ML estimates for materials that may not exist (not simulated directly).

ML-r²SCAN+rVV10 run on HfFe2Se4 (R-3m) finished: highest magnetic moment on any atom = 3.3 Bohr magnetons
ML-r²SCAN run on Sn2RhCr (P21/c) finished: highest magnetic moment on any atom = 3.5 Bohr magnetons